Machine-learning estimates, not calculations

According to ML-r2SCAN+rVV10, a film of cubic AlAs(110) on cubic CsCl(110) has a work of separation of 0.39 J/m².